Estimates, from a fitted model

For each compound: ML-estimated fundamental band gap [eV]; ML-estimated enthalpy of formation ΔH_f [eV/atom]; ML-estimated Hill shear modulus [GPa]
Ce₂.₅₅Pr₀.₄₅Al₀.₅SiS₇, 2.34 -2.0 30.1
Sr0.03Ca0.97O2, 5.05 -2.3 49.6
LiCdSb₀.₁As₀.₉, 0.60 -0.53 32.3
CeCd₃N₃, 1.09 -0.40 49.0
TcTeO, 0.53 -0.9 39.4
Ba₂Al₂O₅, 5.45 -3.3 45.6
Mn₄Ni₃F₂₂, 2.67 -2.4 35.1
Ba₁.₉Sr₀.₁NaMnO₆, 1.29 -2.3 38.0